Learned estimates of DFT results for materials that may not exist

ML-DFT (r2SCAN) gives Mg2Ba3Te (No. 123) a C44 of 17.1 GPa.